Machine-learning estimates, not calculations

formula & symmetry & case & theory & remark & result \\
\hline
α-quartz SiO2 & - & K on Si's site next to a vacancy of O & ML-HSE06 & shallow levels aren't counted & transition level below conduction band (+1/-1) 4.89 eV \\
HfO2 & Pca21 & Se at a site normally held by O adjacent to an extra H atom between lattice sites & ML-estimated HSE06 & shallow levels aren't counted & +5/+3 level below the conduction band minimum 5.19 eV \\
4H-SiC & - & nearest-neighbor pair of Sn at a C site and substitutional Al on the Si sublattice & ML-predicted HSE06 & shallow levels aren't counted & 0/-1 level below the conduction band minimum 1.52 eV \\
zinc-blende GaAs & - & 1NN complex of substitutional B on the Ga site with a single Ti atom replacing Ga & estimated HSE06 & shallow levels aren't counted & transition level below conduction band (+1/0) 0.74 eV \\